Estimates, from a fitted model

ML-estimated Debye temperature [K]:
CeAl7In3: 300
Pr₀.₀₄Ho₁.₉₆Mo₂C₃: 420
Co₃Mn₉Ge: 450
Ce6Dy3S14: 290
PrFe₄Sn₆: 300
SrCu2As1.4Sb0.6: 240
Y₀.₈₈La₀.₁₂: 220
K₂V₉Fe₃As₉: 290
PtNiVGe: 220
TiNi₁₂: 450
Ca₂V₃AgO₁₀ (No. 2): 380
V₂Ni₀.₈₅Se₃.₉₆S₀.₀₄: 270
Fe₇Nb₃: 450
Zr₂Sb: 240
Er2SiBi2RuPt2: 200
YNi₂Sn: 290
K₂AlCuRh₃S₈: 290
NiO0.94F0.06: 590
Ta₀.₉₆Zr₀.₀₄: 260
Zr₀.₉Sc₀.₁N₀.₉₃₅ (No. 225): 580
BaPd₂Sb₂: 220
LaNi₂Sn₂: 250
HfDy₆Si₂O₉: 390
ScFe6Si6: 650
NaAl0.985Ta0.015Si: 370
I4/mcm Lu2Ge: 260
La3Cu0.189Ni1.701Sn7: 250
V₀.₇₆Nb₀.₂₄: 330
VTbTiNbTa (No. 229): 210
Sb₁.₂Bi₀.₈Rh₃.₅S₂: 230
MgTiGa: 390
Mg3Bi1.99S0.01: 170